Calculated results with some random noise added

Task: estimate the approximate HSE06 result for Li incorporated on the Ga sublattice next to Be incorporated on the Ga sublattice (LiGa–BeGa) in wurtzite GaN (remark: the host may rearrange around Be_Ga–Li_Ga(+1); the host may rearrange around Be_Ga–Li_Ga(0)).
Answer: (+/0) level relative to the valence band maximum 0.01 eV

Task: estimate the approximate HSE06 result for Be on Al's site next to Zn on Al's site in wurtzite AlN [P63mc].
Answer: (0/-) level relative to the valence band maximum 0.47 eV

Task: estimate the approximate HSE06 result for Mg on Si's site in alpha-quartz SiO2 [P3221] (remark: the host may rearrange around Mg_Si(+1); a lower state of Mg_Si(+1) may be missing; the host may rearrange around Mg_Si(0)).
Answer: (+/0) level relative to the valence band maximum 1.47 eV

Q: What does approximate HSE06 give for N incorporated on the O sublattice (NO) in hexagonal La₂O₃ [P3̄m1, No. 164] (remark: N_O(+4) may not be converged; the host may rearrange around N_O(+2))?
A: The (4+/2+) level relative to the valence band maximum is 1.83 eV.

Q: What does approximate HSE06 give for an O vacancy defect next to F incorporated on the O sublattice (VO–FO) in alpha-Al₂O₃ (remark: F_O–v_O(-2) has rearranged away from the named sites; at or just beyond a band edge in HSE06)?
A: The (2-/3-) level relative to the valence band maximum is 7.85 eV.

Q: What does approximate HSE06 give for Mg incorporated on the Hf sublattice next to Al incorporated on the Zr sublattice (MgHf–AlZr) in ordered Hf₀.₅Zr₀.₅O₂ [Pc, No. 7] (ordered arrangement of the alloy atoms) (remark: the host may rearrange around Al_Zr–Mg_Hf(0); the host may rearrange around Al_Zr–Mg_Hf(-1); Al_Zr–Mg_Hf can rearrange into a lower defect)?
A: The (0/-) level relative to the valence band maximum is 1.23 eV.

Task: estimate the approximate HSE06 result for La incorporated on the Hf sublattice next to La incorporated on the Hf sublattice (LaHf–LaHf) in baddeleyite-type HfO₂ (remark: the host may rearrange around La_Hf–La_Hf(0)).
Answer: (0/2-) level relative to the valence band maximum 0.52 eV

Q: What does approximate HSE06 give for an O self-interstitial next to an O self-interstitial (Oᵢ–Oᵢ) in monoclinic ZrO₂ [P2₁/c, No. 14] (remark: O_i–O_i(0) is lower with its parts further apart)?
A: The (0/2-) level relative to the valence band maximum is 2.58 eV.

Task: estimate the approximate HSE06 result for Mg on Zn's site next to a vacancy of O in wurtzite ZnO [P63mc].
Answer: (2+/0) level relative to the valence band maximum 1.9 eV

Task: estimate the approximate HSE06 result for a vacancy of O next to a vacancy of O in MgO [Fm-3m].
Answer: (3+/2+) level relative to the valence band maximum 2.37 eV

Q: What does approximate HSE06 give for a Si vacancy defect next to B incorporated on the C sublattice (VSi–BC) in 3C-SiC (remark: B_C–v_Si(0) can rearrange into a lower defect; B_C–v_Si(-1) can rearrange into a lower defect)?
A: The (0/-) level relative to the valence band maximum is 1.01 eV.

Q: What does approximate HSE06 give for F incorporated on the O sublattice next to F incorporated on the O sublattice (FO–FO) in ZrSiO₄ [I4₁/amd, No. 141] (remark: F_O–F_O(0) has rearranged away from the named sites; the host may rearrange around F_O–F_O(0))?
A: The (2+/0) level relative to the valence band maximum is 5.06 eV.

Task: estimate the approximate HSE06 result for a H interstitial defect next to a B vacancy defect (Hᵢ–Vac_B) in cubic BAs.
Answer: (-/2-) level relative to the valence band maximum 1.79 eV

Q: What does approximate HSE06 give for S on O's site next to a vacancy of Ga in beta-Ga2O3 [C2/m] (remark: S_O–v_Ga can rearrange into a lower defect)?
A: The (0/-) level relative to the valence band maximum is 2.86 eV.